Approximate values from a learned model for real and hypothetical materials (not simulated directly).

ML-r2SCAN+rVV10 shifted to the HSE06 gap run on trigonal Pb2MgI6 (P-31m, no. 162) finished: n at 589 nm = 2.48
ML-r2SCAN shifted to the HSE06 gap run on CaYO2Cl (C2/m) finished: n at 589 nm = 1.80
ML-r2SCAN+rVV10 shifted to the HSE06 gap run on tetragonal K2CdBr2Cl2 (I4/mmm, no. 139) finished: n at 589 nm = 1.75
ML-r2SCAN shifted to the HSE06 gap run on triclinic Ga3ScO6 (P-1, no. 2) finished: n at 589 nm = 1.89
ML-r2SCAN shifted to the HSE06 gap + spin-orbit coupling run on cubic CsBi5S8 (F-43m, no. 216) finished: n at 589 nm = 4.00
ML-r2SCAN+rVV10 shifted to the HSE06 gap run on triclinic GaCu2H6C7Br4N4 (P-1, no. 2) finished: n at 589 nm = 1.96
ML-r2SCAN shifted to the HSE06 gap run on SrNdCuO3 (Pnma) finished: n at 589 nm = 2.10
ML-r2SCAN+U shifted to the HSE06 gap run on monoclinic Mg5O6 (C2/m, no. 12) finished: n at 589 nm = 1.68
ML-r2SCAN shifted to the HSE06 gap run on Rb2KPaO4 (P1) finished: n at 589 nm = 1.79
ML-r2SCAN+U shifted to the HSE06 gap run on rhombohedral Zn7Ni8CoO16 (R-3m, no. 166) finished: n at 589 nm = 2.17
ML-r2SCAN shifted to the HSE06 gap run on tetragonal CuInSiTe4 (I-4, no. 82) finished: n at 589 nm = 3.81
ML-r2SCAN shifted to the HSE06 gap run on trigonal SrPtUO6 (P-31c, no. 163) finished: n at 589 nm = 2.20